Machine-learning estimates, not calculations

Formula & Method & Remark & Result \\
\hline
D03 LaMg$_{3}$(100)/orthorhombic Ca$_{2}$Si(001) junction & estimated r2SCAN+rVV10 & this method failed a lab check: work of separation & work of separation per unit area 1.2 J/m^2 \\
orthorhombic Nb$_{2}$C(201)/trigonal PtSe$_{2}$(0001) junction & estimated r2SCAN+rVV10 & - & work of separation per unit area 2 J/m^2 \\
R3m Sb2TeSe2(0001) on Fm-3m PbS(100) & estimated r2SCAN+rVV10 & - & work of separation per unit area 0.3 J/m^2 \\
hexagonal Cd(0001)/monoclinic NbTe$_{2}$(10$\bar{1}$) junction & estimated r2SCAN+rVV10 & - & work of separation per unit area 0.5 J/m^2 \\
cubic ScSe(100)/orthorhombic Cu$_{2}$SnTe$_{3}$(121) junction & estimated r2SCAN+rVV10 & - & work of separation per unit area 0.8 J/m^2 \\
hexagonal MnSb(10$\bar{1}$0)/face-centered cubic Al(110) junction & estimated r2SCAN+rVV10 & - & work of separation per unit area 1.7 J/m^2 \\
Bi$_{2}$O$_{3}$($\bar{1}$01) with a Cu(001) overlayer & estimated r2SCAN+rVV10 & this method failed a lab check: a work of adhesion's change between two substrates & interface separation energy 1.1 J/m^2 \\
trigonal CaMg$_{2}$Bi$_{2}$(0001)/cubic ScN(100) junction & estimated r2SCAN+rVV10 & - & work of separation per unit area 0.9 J/m^2 \\
tetragonal TeO$_{2}$(100)/C54 RuAl$_{2}$(001) junction & estimated r2SCAN+rVV10 & - & work of separation per unit area 1.4 J/m^2 \\
InTaO$_{4}$($\bar{1}$11) with a Tl(0001) overlayer & estimated r2SCAN+rVV10 & this method failed a lab check: a work of adhesion's change between two substrates & interface separation energy 0.6 J/m^2 \\
hexagonal Zr(10$\bar{1}$1)/hexagonal MnAs(10$\bar{1}$0) junction & estimated r2SCAN+rVV10 & - & work of separation per unit area 3.2 J/m^2 \\
body-centered cubic Mo(100)/monoclinic TaON(11$\bar{1}$) junction & estimated r2SCAN+rVV10 & this method failed a lab check: work of separation & work of separation per unit area 3.1 J/m^2 \\
Fm-3m Cs2SnCl6(110) on P2/c ScNbO4(110) & estimated r2SCAN+rVV10 & - & work of separation per unit area 0.3 J/m^2 \\
body-centered cubic Li(110)/ilmenite-type CaSnO$_{3}$(0001) junction & estimated r2SCAN+rVV10 & this method failed a lab check: work of separation & work of separation per unit area 1.2 J/m^2 \\
P63/mmc Co(0001) on R-3m KErTe2(10-14) & estimated r2SCAN+rVV10 & this method failed a lab check: work of separation & work of separation per unit area 1.4 J/m^2 \\
Sc$_{2}$Si$_{2}$O$_{7}$(110) with an Al$_{3}$Sc(111) overlayer & estimated r2SCAN+rVV10 & this method failed a lab check: a work of adhesion's change between two substrates & interface separation energy 0.9 J/m^2 \\
orthorhombic VB(010)/rhombohedral Bi(0001) junction & estimated r2SCAN+rVV10 & - & work of separation per unit area 2.1 J/m^2 \\
BaSO$_{4}$(100) with an Ag(111) overlayer & estimated r2SCAN+rVV10 & this method failed a lab check: a work of adhesion's change between two substrates & interface separation energy 0.4 J/m^2 \\
body-centered cubic Nb(110)/cubic ScPtSb(110) junction & estimated r2SCAN+rVV10 & this method failed a lab check: work of separation & work of separation per unit area 3.4 J/m^2 \\
C2/m Ni3Sn4(001) on Pm-3m Ti3InN(100) & estimated r2SCAN+rVV10 & - & work of separation per unit area 3.2 J/m^2 \\
Pm-3m ThRh3(111) on Ccce AuSn4(001) & estimated r2SCAN+rVV10 & - & work of separation per unit area 2.7 J/m^2 \\
tetragonal Ba$_{2}$Nb$_{5}$O$_{9}$(001)/cubic CuI(100) junction & estimated r2SCAN+rVV10 & this method failed a lab check: work of separation & work of separation per unit area 0.9 J/m^2 \\
tetragonal BaHI(001)/trigonal BaMg$_{2}$Bi$_{2}$(10$\bar{1}$1) junction & estimated r2SCAN+rVV10 & - & work of separation per unit area 0.3 J/m^2 \\
Cmcm ScGe2(010) on P21/c ZnAs2(100) & estimated r2SCAN+rVV10 & this method failed a lab check: work of separation & work of separation per unit area 1.2 J/m^2 \\
4H-structured SiC(10$\bar{1}$0) with a Pb(111) overlayer & estimated r2SCAN+rVV10 & this method failed its lab check & interface separation energy 1.9 J/m^2 \\
hexagonal TaSi$_{2}$(10$\bar{1}$0)/hexagonal NbSi$_{2}$(10$\bar{1}$0) junction & estimated r2SCAN+rVV10 & - & work of separation per unit area 4.6 J/m^2 \\
NaCl-type NaI(100)/cubic GaSb(100) junction & estimated r2SCAN+rVV10 & - & work of separation per unit area 0.4 J/m^2 \\
hexagonal Ti$_{3}$Se$_{4}$(11$\bar{2}$0)/hexagonal Nb$_{3}$Se$_{4}$(11$\bar{2}$0) junction & estimated r2SCAN+rVV10 & - & work of separation per unit area 1.7 J/m^2 \\
cubic TaN(100)/hexagonal Hf$_{5}$Ge$_{3}$(10$\bar{1}$0) junction & estimated r2SCAN+rVV10 & - & work of separation per unit area 3.5 J/m^2 \\
P6/mmm BaAg5(0001) on Fm-3m Rb2Te(111) & estimated r2SCAN+rVV10 & this method failed a lab check: work of separation & work of separation per unit area 0.5 J/m^2 \\
trigonal Ta$_{2}$C(01$\bar{1}$1)/rhombohedral Ni$_{3}$Se$_{2}$(10$\bar{1}$1) junction & estimated r2SCAN+rVV10 & - & work of separation per unit area 2.3 J/m^2 \\
β-Li$_{3}$Sb(100)/olivine-type BeAl$_{2}$O$_{4}$(010) junction & estimated r2SCAN+rVV10 & - & work of separation per unit area 1.7 J/m^2 \\